an ML model of a dielectric-dependent hybrid + SOC gives the BaₓPb₁₋ₓTiO₃ (x = 0.5)/PbHfₓSn₁₋ₓO₃ (x = 0.5) interface grown on BiAl₀.₂₅Sc₀.₇₅O₃(001) (remark: this method failed a lab check) an E$_{v}$(Ba$_{0.5}$Pb$_{0.5}$TiO$_{3}$) - E$_{v}$(PbHf$_{0.5}$Sn$_{0.5}$O$_{3}$) of 0.2 eV.

ML-r2SCAN meta-GGA gives a (11$\bar{2}$0)-oriented rhombohedral AlBiO$_{3}$ surface (space group R$\bar{3}$c) an IP of 6.2 eV.

ML-r2SCAN meta-GGA gives tetragonal In$_{2}$Fe$_{6}$C (space group I4/mmm) an estimated E$_{g}$ of 0.0 eV.

ML-r2SCAN meta-GGA predicts that the interface between BeAu and In$_{2}$AsP (001) has an interface energy of 0.7 J/m2.

ML-r2SCAN meta-GGA gives a (301)-oriented orthorhombic Pb$_{4}$BiIn$_{7}$S$_{16}$ surface (space group Pnma) (from the bulk band edges) an IP of 6.0 eV.

ML-r2SCAN meta-GGA predicts that a dilute S dopant in face-centered cubic Au has a solution energy relative to the elemental solute of 1.4 eV.

ML-r2SCAN meta-GGA predicts that a (010)-oriented orthorhombic Al$_{3}$RhZr$_{2}$ surface (space group Pmna) has an adsorption energy E$_{ads}$ of H at the r2SCAN level of -0.9 eV.

ML-r2SCAN meta-GGA predicts that Ru3Bi on amorphous HfO2 with 4.5 O/nm² between them (remark: a learned potential made the glass; this method failed a lab check) has an effective workfunction Φ$_{eff}$ of 4.9 eV.

ML-r2SCAN meta-GGA predicts that Zr dissolved in Ir at 400 K has a segregation free energy at grain boundaries (ΔF$_{seg}$) of -0.8 eV.

an ML model of a dielectric-dependent hybrid + SOC gives Ba0.5Ca0.5Zr0.5Hf0.5O3/Ba0.5Pb0.5SnO3 on KTaO3(001) (remark: this method failed a lab check) an E$_{c}$(Ba$_{0.5}$Pb$_{0.5}$SnO$_{3}$) - E$_{c}$(Ba$_{0.5}$Ca$_{0.5}$Zr$_{0.5}$Hf$_{0.5}$O$_{3}$) of -2.1 eV.

ML-r2SCAN+rVV10 with HSE06 band edges predicts that P-3m1 TiTe2(0001) on F-43m LiAlSi(110) (remark: this method failed a lab check) has an n-type Schottky barrier height of 0.3 eV.

ML-r2SCAN+rVV10 predicts that trigonal ThNaCsCl$_{6}$ (space group P$\bar{3}$1c) has a ΔE$_{f}$ of -2.4 eV atom⁻¹.

ML-r2SCAN meta-GGA gives a (310)-oriented cubic MgCaSi surface (space group F$\bar{4}$3m) (from the bulk band edges) an IP of 3.3 eV.

ML-r2SCAN meta-GGA predicts that monoclinic EuNi$_{2}$Ge$_{12}$Pt$_{2}$ (space group C2/m) has a ΔE$_{f}$ of -0.2 eV atom⁻¹.

ML-r2SCAN with HSE06 band edges gives Zr$_{\mathrm{La}}$ in hexagonal AgLa$_{3}$SiS$_{7}$ (space group P6$_{3}$) (remark: further charges may be stable) a (+/0) level relative to the valence band maximum of 2.1 eV.

ML-r2SCAN and r2SCAN+rVV10 predicts that tetragonal Na$_{2}$PbS$_{2}$ (space group I4$_{1}$/amd) has an ε$_{s}$ of 24.

ML-r2SCAN meta-GGA gives monoclinic WRh$_{8}$Ga$_{4}$TaY$_{2}$ (space group C2/m) a shear modulus of 74 GPa.

ML-r2SCAN meta-GGA gives hexagonal Pb$_{3}$La$_{5}$I (space group P6$_{3}$/mcm) a shear modulus of 29 GPa.

ML-r2SCAN+rVV10 predicts that the Cu (111)–Ta$_{2}$C (01$\bar{1}$2) interface (remark: this method failed a lab check) has an ideal work of separation (W$_{sep}$) of 3.4 J/m2.

ML-r2SCAN+rVV10 gives monolayer PtS2 on Os(10-10) a work per unit area to rigidly separate the interface of 3.0 J/m2.

ML-r2SCAN+rVV10 gives monoclinic Y$_{6}$Te$_{2}$N (space group C2/m) an estimated E$_{g}$ of 0.0 eV.

an ML model of the study of a defect (r2SCAN, against HSE06's band edges) predicts that Ga$_{\mathrm{Ge}}$ in tetragonal ordered Sn$_{0.25}$Ge$_{0.5}$Si$_{0.25}$ (space group I$\bar{4}$2d) (remark: further charges may be stable) has a defect formation energy E$_{f}$ (E$_{F}$ at midgap, most favorable chemical potentials) of 0.0 eV.

ML-HSE06 hybrid DFT predicts that BeNiAl4O8 (space group P63mc) has an estimated E$_{g}$ of 5.5 eV.

ML-r2SCAN+rVV10 gives two-layer SnBr$_{2}$ (remark: this method failed a lab check) an interfacial work of separation of 0.21 J/m2.

ML-HSE06+D3 gives monoclinic AlNa$_{3}$Br$_{6}$ (space group P2$_{1}$/c) a ΔE$_{f}$ of -1.5 eV atom⁻¹.

ML-HSE06 + SOC gives ZnS0.5Te0.5/Al0.3125Ga0.6875P0.6875Sb0.3125 on Zn0.375Cd0.625Se(001) (remark: this method failed a lab check) an E$_{c}$(Al$_{0.3125}$Ga$_{0.6875}$P$_{0.6875}$Sb$_{0.3125}$) - E$_{c}$(ZnS$_{0.5}$Te$_{0.5}$) of -0.3 eV.

ML-r2SCAN meta-GGA gives a dilute Co dopant in cubic Ga (space group Im$\bar{3}$m) a solution energy relative to the elemental solute of 0.1 eV.

ML-r2SCAN+U predicts that neutral v$_{\mathrm{V}}$ in tetragonal VFe$_{2}$O$_{4}$ (space group I$\bar{4}$m2) (vanadium chemical potential at its upper limit) has an E$_{form}$ of 3.3 eV.

ML-GW (G0W0@r2SCAN) gives PtAlNbO6 (space group P-1) an estimated E$_{g}$ of 2.8 eV.

ML-r2SCAN meta-GGA gives a (11$\bar{2}$0)-oriented hexagonal AlMg$_{2}$CN surface (space group P6$_{3}$cm) a surface energy of 1.6 J/m2.

ML-r2SCAN meta-GGA predicts that triclinic ZnRuFe$_{2}$C (space group P1) has an estimated E$_{g}$ of 0.0 eV.

ML-r2SCAN meta-GGA predicts that monoclinic GaSiO$_{3}$ (space group C2/c) (temperature: 300) has an isotopically pure average lattice thermal conductivity at 300 K (r2SCAN, BTE) of 7 W/m·K.